Estimates, from a fitted model

# ML-estimated volume per atom [Å³]
LaSiAu = 22.9
Ba4As2Se7 = 31.4
Sb2PtSe2O10 = 13.92
Na3Ca3InSb4 = 30.0
Mn3SnB0.1C0.9 = 12.68
Zn0.05BIr0.95Pt = 12.24
TmFeIr2 = 16.13
Sr2As2H10CBr2S11 = 18.36